C$_{7}$H$_{6}$K$_{3}$N$_{3}$O$_{4}$PbS$_{3}$ (P2$_{1}$/m, No. 11); ML-r2SCAN+rVV10; hole mass 4.8 m_e
C5H6O4S3 (C2/c); ML-r2SCAN+rVV10; hole mass 4.9 m_e